Learned estimates of DFT results for real and hypothetical materials.

With ML-DFT (r2SCAN), we obtain for CaSi2 on SiGe (110) an interface energy E_int of 0.49 J/m².

With ML-DFT (r2SCAN), we obtain for NiSi on 6H-SiC(0001) an interface energy E_int of 1.95 J/m².

With ML-DFT (r2SCAN), we obtain for Ir2Si on O-terminated diamond (100) an interface energy E_int of -1.11 J/m².

With ML-DFT (r2SCAN), we obtain for TiRh3 on InAlAs2 (001) an interface energy E_int of 0.42 J/m².

With ML-DFT (r2SCAN), we obtain for Ta2B on ZnO(10-10) an interface energy E_int of 0.36 J/m².

Calculations on Hf2Au on In2AsP (110) with ML-DFT (r2SCAN) yield an interface energy E_int of 0.02 J/m².

With ML-DFT (r2SCAN), we obtain for Er3Si5 on AlN (10-10) an interface energy E_int of 1.33 J/m².

With ML-DFT (r2SCAN), we obtain for LaSi on 4H-SiC (000-1) an interface energy E_int of 1.77 J/m².

Calculations on V2H on AlGaAs2 (110) with ML-DFT (r2SCAN) yield an interface energy E_int of 1.02 J/m².

With ML-DFT (r2SCAN), we obtain for TaNi2 on SiGe (110) an interface energy E_int of 0.44 J/m².

Calculations on Ho on ZnO (000-1) with ML-DFT (r2SCAN) yield an interface energy E_int of -7.10 J/m².

With ML-DFT (r2SCAN), we obtain for ZrGa2 on AlSb (001) an interface energy E_int of 0.90 J/m².

With ML-DFT (r2SCAN), we obtain for RhSi on InAlAs2 (001) an interface energy E_int of 1.24 J/m².

With ML-DFT (r2SCAN), we obtain for Ti2Ga on InAlP2 (001) an interface energy E_int of -0.14 J/m².

With ML-DFT (r2SCAN), we obtain for Ti3AlC2 on GaP (110) an interface energy E_int of -0.95 J/m².

Calculations on Sc2Pt on BAs (001) with ML-DFT (r2SCAN) yield an interface energy E_int of -0.07 J/m².